Approximate values: calculated results with some random noise added.

For the interface segregation energy with respect to a bulk-like site in Si0.5Ge0.5 for substitutional Be on Ge or Si sites at the Si0.5Ge0.5/Ge(001) interface (1.55×10¹⁴ per cm²) (remark: the alloy is an ordered stand-in), the approximate HSE06 value is -0.5 eV.
The (5+/3+) level relative to the valence band maximum for the S-vacancy pair (S_O–V_Ga) in beta-gallium sesquioxide (remark: S_O–v_Ga(+5) may not be converged; S_O–v_Ga(+3) can rearrange into a lower defect; S_O–v_Ga can rearrange into a lower defect), according to approximate PBE0, is 1.6 eV.
At the approximate HSE06+SOC level, the segregation energy ΔE_seg vs. bulk for P for Si in plane 2 (site 1, with 4 Si as neighbours) at a contact of amorphous Ti0.50(Si,Ge)0.50 on Si0.5Ge0.5, sample 3 is -1.05 eV.
As for CdS0.625Se0.25Te0.125/Hg0.375Cd0.625S0.4375Se0.5Te0.0625 on InP(001), the hole barrier from CdS0.625Se0.25Te0.125 into Hg0.375Cd0.625S0.4375Se0.5Te0.0625 with approximate HSE06+SOC comes out at -0.1 eV.
In the approximate r2SCAN description of Hf on Al's site next to Ti on Al's site in wurtzite AlN (P63mc), the Eb ((Hf_Al-Ti_Al)[0] from Hf_Al[0] + Ti_Al[0], positive = bound) is about 0.85 eV.
The approximate HSE06 number for the (+/0) level relative to the valence band maximum of the Al-Ca pair (Al_Ga–Ca_Ga) in β-gallium sesquioxide is about 1.08 eV.
The approximate r2SCAN (VASP, relaxed) data give the change in n-type Schottky barrier height for the a-Ti0.50(Si,Ge)0.50/Si0.5Ge0.5 junction with Si replaced by In at site 8 of the amorphous layer (neighbors: 6 Ti + 2 Si, sample 4) as -0.07 eV.
Turning to Au solute in Ag at 750 K, the approximate r2SCAN Gibbs energy of GB segregation amounts to -0.02 eV.
The ΔE relative to the closest pair (lowest found, q = +2, d = 3.33 Å) that approximate r2SCAN assigns to the C-O pair (C_B–O_N) in h-boron nitride (P6_3/mmc, No. 194) is about -1.91 eV.
The short answer is that the approximate r2SCAN partitioning energy (bulk AlAs minus bulk GaAs) for silicon substituted for aluminum or gallium at the interface between AlAs and the GaAs(001) substrate (1.56×10¹⁴ per cm²) is 0.13 eV.
Going by approximate HSE06, the metastable (0/-) level's depth below the conduction band minimum for the Ga-Hf pair (Ga_Al–Hf_Al) in theta-aluminum(III) oxide should be about 1.3 eV.
[approximate r2SCAN] The highest transition state energy for dopant hopping for vacancy-assisted diffusion of substitutional F on O sites in beryllium monoxide (P6_3mc, No. 186, wurtzite, +3 charge state) (remark: The guest and the vacancy have formal charges of one sign, so they may repel, and be kept together only by the definition) is about 1.94 eV.
The approximate r2SCAN data give the (2-/3-) level relative to the valence band maximum for the Be-Cu pair (Be_Ga–Cu_Ga) in ZB gallium monoarsenide as about 1.0 eV.
The interface segregation energy with respect to a bulk-like site in GaN for boron substituted for aluminum or gallium at the interface between AlN and the GaN(0001) substrate (2.85×10¹⁴ per cm²), according to approximate HSE06, is 0.06 eV.
Checked the approximate HSE06+SOC change in n-type Schottky barrier height for Sb for Ge in the film (site 5, with 2 Ti, 2 Ge and 2 Si as neighbours) at a contact of amorphous Ti0.50(Si,Ge)0.50 on Si0.5Ge0.5, wide sample 9 and got about -0.17 eV.
